Surrogate-model predictions

Calculations on Be at a site normally held by Al in the first coordination shell of the N_i defect in θ-Al2O3 with estimated HSE06 yield an equilibrium binding energy at the conduction band's bottom of -0.44 eV.

With estimated HSE06, we obtain for the nearest-neighbour configuration of substitutional Fe on the Zn site and one Al atom in place of a host In atom in crystalline InGaZnO4, with Ga and Zn ordered in rows a binding energy in the neutral charge state of 0.05 eV.

With surrogate HSE06, we obtain for the N_i defect as a nearest neighbour of the C_La substitutional defect in hexagonal La2O3 (P-3m1) a pair binding energy at total charge +6 of 1.69 eV.

With ML-predicted HSE06, we obtain for a single Cu interstitial and one O atom in an interstitial position side by side in o-HfO2 (Pca21) a binding energy for all-neutral constituents of 3.89 eV.

With ML-HSE06, we obtain for a single Sr atom replacing Ga next to the Ca-on-Ga substitution in wurtzite GaN a binding energy (positive if they attract) (Ca_Ga(0) + Sr_Ga(+1) → Ca_Ga–Sr_Ga(+1)) of 0.55 eV.

With ML-predicted HSE06, we obtain for a Ga_i interstitial next to an extra, interstitial gallium atom in beta-Ga2O3 (C2/m) a binding energy at E_F = the host's own trapped hole's level of -2.08 eV.

Calculations on O at an interstitial site adjacent to Cu at an interstitial site in alpha-quartz SiO2 with surrogate HSE06 yield a charge-conserving binding energy for Cu_i(+2) + O_i(0) → Cu_i–O_i(+2) of 0.51 eV.

Calculations on the first-neighbour pair formed by Be at an interstitial site and a single Sc atom replacing Al in zinc-blende AlAs with ML-predicted HSE06 yield a binding energy (positive if they attract) (Fermi level at mid-gap) of 0.3 eV.

With ML-HSE06, we obtain for the 1NN complex of Au occupying one C site with one N atom in an interstitial position in 4H-SiC (P63mc) a binding energy associated with Au_C(-1) + N_i(-1) → Au_C–N_i(-2) of 0.95 eV.

Calculations on the first-neighbour pair formed by substitutional N on the Se site and one Ni atom in an interstitial position in sphalerite ZnSe with ML-estimated HSE06 yield a complex binding energy, N_Se(-1) + Ni_i(+2) → N_Se–Ni_i(+1) of 1.31 eV.

With surrogate HSE06, we obtain for a single Hf atom replacing Mo and a single B atom replacing Mo on neighbouring sites in bulk 2H-MoS2 a complex binding energy, B_Mo(-1) + Hf_Mo(-2) → B_Mo–Hf_Mo(-3) of -0.2 eV.

Calculations on a complex of substitutional fluorine on the oxygen sublattice and selenium in place of one oxygen atom in wurtzite BeO (P63mc) with ML-HSE06 yield a pair binding energy (F_O(+1) + Se_O(+1) → F_O–Se_O(+2)) of -0.35 eV.

Calculations on Na substituting for Sn next to P substituting for O in tetragonal rutile SnO2 with estimated HSE06 yield a binding energy of the +2 complex of 6.06 eV.

With ML-predicted HSE06, we obtain for one F atom in place of a host O atom with one Cl atom in place of a host O atom as its nearest neighbour in Si2N2O (Cmc21) a fixed-charge binding energy (q = 0) of 1.07 eV.

With surrogate HSE06, we obtain for Ca in place of one Al atom paired with interstitial C in wurtzite AlN (P63mc) a defect-pair binding energy for Ca_Al(-1) + C_i(+4) → Ca_Al–C_i(+3) of 3.36 eV.

With surrogate HSE06, we obtain for substitutional Sr on the Sc sublattice paired with an extra, interstitial H atom in bixbyite Sc2O3 a pair binding energy at total charge 0 of 0.39 eV.

Calculations on one Cd atom in place of a host Zn atom and the O interstitial side by side in wurtzite ZnO with ML-estimated HSE06 yield a binding energy evaluated at mid-gap of -0.01 eV.

With ML-predicted HSE06, we obtain for the nearest-neighbour configuration of Ti occupying one Cu site and the Zn_Cu substitutional defect in Cu2O (Pn-3m) a fixed-charge binding energy (q = +2) of -0.28 eV.

Calculations on substitutional As on the Si site and substitutional Sc on the Si site side by side in β-Si3N4 (P63/m) with ML-estimated HSE06 yield a binding energy (attraction positive) for As_Si(-1) + Sc_Si(-1) → As_Si–Sc_Si(-2) of -0.25 eV.

With ML-estimated HSE06, we obtain for Ag on Ga's site next to interstitial Ni in zinc-blende GaP a binding energy (attraction positive) for Ag_Ga(-1) + Ni_i(0) → Ag_Ga–Ni_i(-1) of 0.85 eV.

With ML-predicted HSE06, we obtain for a complex of Ni at an interstitial site and an extra Mn atom between lattice sites at nearest-neighbour separation in diamond cubic Si (Fd-3m) a defect-pair binding energy for Mn_i(0) + Ni_i(0) → Mn_i–Ni_i(0) of 0.34 eV.

Calculations on the Mg_C-F_i complex in diamond with ML-predicted HSE06 yield a binding energy (positive if they attract) (between neutral defects) of 4.57 eV.

With surrogate HSE06, we obtain for the 1NN complex of Fe on the Ti sublattice with Ga occupying one Ti site in tetragonal SrTiO3 (I4/mcm) a neutral binding energy of 0.6 eV.

Calculations on La on Zr's site next to Si on Zr's site in HfZrO4 (Pc) (an ordered alloy) with estimated HSE06 yield a binding energy (positive if they attract) (La_Zr(-1) + Si_Zr(-2) → La_Zr–Si_Zr(-3)) of 0.04 eV.